Estimated by a model fitted to DFT

1. LaRu2 (100)/LaCuOS (001): surrogate r2SCAN+rVV10 (remark: this method failed a lab check: work of separation) work of separation 3.05 J/m²
2. MoP (0001)/NiSi2 (111): surrogate r2SCAN+rVV10 work of separation 4.3 J/m²
3. Fm-3m ScSe(100) on Cmcm HfTe5(010): surrogate r2SCAN+rVV10 work of separation 0.62 J/m²
4. Pm-3m ZrRu(100) on I-42m Cu2CdGeSe4(103): surrogate r2SCAN+rVV10 (remark: this method failed a lab check: work of separation) work of separation 3.17 J/m²
5. Re (10-10)/SrSnO3 (010): surrogate r2SCAN+rVV10 (remark: this method failed a lab check: work of separation) work of separation 2.59 J/m²
6. CdF2 (111)/CrI3 (0001): surrogate r2SCAN+rVV10 work of separation 0.33 J/m²
7. Ba2TiO4 (001)/CaZnF4 (101): surrogate r2SCAN+rVV10 work of separation 0.98 J/m²
8. Pd3Te2 (010)/Sb2S3 (101): surrogate r2SCAN+rVV10 (remark: this method failed a lab check: work of separation) work of separation 0.81 J/m²
9. ThNi2 (0001)/Fe3Al2Si4 (010): surrogate r2SCAN+rVV10 work of separation 4.61 J/m²
10. Fm-3m Ir(100) on Fd-3m Ti2C(100): surrogate r2SCAN+rVV10 work of separation 5.3 J/m²
11. Sr2NI (10-14)/BaSb2O6 (11-20): surrogate r2SCAN+rVV10 work of separation 0.77 J/m²
12. BaZnF4 (010)/RbLuO2 (0001): surrogate r2SCAN+rVV10 work of separation 0.3 J/m²
13. Ni2Si (001)/Ca2Si (011): surrogate r2SCAN+rVV10 (remark: this method failed a lab check: work of separation) work of separation 2.69 J/m²
14. Mo3Si (110)/KHoS2 (10-14): surrogate r2SCAN+rVV10 (remark: this method failed a lab check: work of separation) work of separation 1.78 J/m²
15. P-3m1 NiTe2(0001) on P41212 TeO2(110): surrogate r2SCAN+rVV10 (remark: this method failed a lab check: work of separation) work of separation 0.23 J/m²
16. Ta (110)/Ti2GaC (0001): surrogate r2SCAN+rVV10 work of separation 4.85 J/m²